Estimates for ideal, clean interfaces

1. BaO-terminated cubic perovskite-type BaZrO3(001) with a Ce(111) overlayer: ML-estimated r²SCAN+rVV10 (remark: this method failed a lab check: a work of adhesion's change between two substrates) separation work 1.19 J/m2
2. P42/mnm IrO2(100) on Immm CsO(011): ML-estimated r²SCAN+rVV10 (remark: this method failed a lab check: work of separation) ideal work of separation (W_sep) 0.86 J/m2